ML-r2SCAN meta-GGA predicts that Na7AgSb8F48 [R-3] has a low-frequency dielectric constant of 4.86.
ML-r2SCAN+rVV10 with HSE06 band edges gives a vacant germanium site in La2GeSb4S10 [P42/mbc] (under the most favorable growth conditions for the defect) (remark: further charges may be stable) a formation energy ΔE_f with the Fermi level at the center of the bandgap of 0.75 eV.